Surrogate-model predictions

* monoclinic HfO2 (P21/c), Li on Hf's site next to W on Hf's site: ML-HSE06 hybrid DFT binding energy (positive if they attract) (Li_Hf(-3) + W_Hf(-1) → Li_Hf–W_Hf(-4)) -0.54 eV